Properties predicted by machine learning (not simulated directly):

* Ca3O18Pd2SnW3 (P-1, No. 2): ML-r2SCAN bulk modulus B0 105 GPa
* YAuPd intermetallic (C2/m, No. 12): ML-r2SCAN bulk modulus B0 111 GPa